README: all listed values are machine-learned estimates of what the stated method would give and should not be cited as calculations or measurements. Some random noise has been added.

In the ML-HSE06 description of a single O atom replacing Se directly beside the Zn_Mo substitutional defect in monolayer MoSe2, the pair binding energy (energy of the isolated neutral defects minus that of the neutral pair) is about 0.53 eV.
This section concerns the Pt(111)/Ta3N5(110) (pseudobrookite structure) interface after the addition of 10.7 atoms of O per square nanometre (remark: not checked against measurements), whose relaxed work of separation in ML-r2SCAN is 1.1 J/m2.
The ML-r2SCAN result for the interfacial work of separation (both surfaces relaxed, impurity retained by the one that binds it more strongly) of Al(111) on CrB-type TaB(101) with O impurities at 9.3e14 cm⁻² where the two meet (remark: not checked against measurements) is 1.1 J/m².
ML-HSE06 | a vacancy decorated with one B and one Be on adjacent substitutional sites in Ge | total neutral-cluster binding energy | about 0.8 eV
